{"compound": "hexagonal AlAgTe", "space_group": "P-62m", "method": "ML-r2SCAN", "elastic constant (C13) [GPa]": 38}